Zr-Ta-Si-O glass (cation ratio Zr:Ta:Si = 52:33:15) by ML-r²SCAN+rVV10 (remark: a learned potential made the glass) => avg. bond length 2.025 Å
amorphous Zn47Sn34Ga19 oxide by ML-r²SCAN+rVV10 (remark: a learned potential made the glass) => avg. bond length 2.006 Å
Zn-Sn-W-In-O glass (cation ratio Zn:Sn:W:In = 41:34:13:12) by ML-r²SCAN+rVV10 (remark: a learned potential made the glass) => avg. bond length 2.026 Å
Si<sub>29.1</sub>Hf<sub>7.7</sub>O<sub>42.3</sub>N<sub>20.9</sub> glass by ML-r²SCAN+rVV10 (remark: a learned potential made the glass) => avg. bond length 1.791 Å
Ga/Zn-doped SnO<sub>2</sub> glass (12 cation % Ga and 8 cation % Zn) by ML-r²SCAN+rVV10 (remark: a learned potential made the glass) => avg. bond length 2.048 Å
amorphous Al oxynitride with 17% N by ML-r²SCAN+rVV10 (remark: a learned potential made the glass) => avg. bond length 1.821 Å
Hf-Zr-B-O glass (cation ratio Hf:Zr:B = 72:15:13) by ML-r²SCAN+rVV10 (remark: a learned potential made the glass) => avg. bond length 2.065 Å
amorphous Sb11Ge9Se73Sc7 by ML-r²SCAN+rVV10 (remark: a learned potential made the glass) => avg. bond length 2.475 Å
amorphous Co41Fe33Ge26 by ML-r2SCAN meta-GGA (remark: a learned potential made the glass) => avg. bond length 2.570 Å
zirconium-hydrogen glass (62 at.% Zr and 38 at.% H, ρ = 1.790 g/cm³) by ML-r²SCAN+rVV10 (remark: a learned potential made the glass) => avg. bond length 2.583 Å
amorphous Ta59Ge26Zr15 oxide by ML-r²SCAN+rVV10 (remark: a learned potential made the glass) => avg. bond length 1.944 Å
Sn-Zn-Zr-Ga-O glass (cation ratio Sn:Zn:Zr:Ga = 60:16:14:10) by ML-r²SCAN+rVV10 (remark: a learned potential made the glass) => avg. bond length 2.056 Å
amorphous Zn58Sn22Al11Ga9 oxide by ML-r²SCAN+rVV10 (remark: a learned potential made the glass) => avg. bond length 1.982 Å
amorphous Al37Hf36Si27 oxynitride with 23% N by ML-r²SCAN+rVV10 (remark: a learned potential made the glass) => avg. bond length 1.924 Å
calcium-arsenic-antimony-tellurium glass (40 at.% Ca, 12 at.% As, 15 at.% Sb and 33 at.% Te) by ML-r²SCAN+rVV10 (remark: a learned potential made the glass) => avg. bond length 2.880 Å
amorphous Ba44Nb33Zr23 oxide by ML-r²SCAN+rVV10 (remark: a learned potential made the glass) => avg. bond length 2.409 Å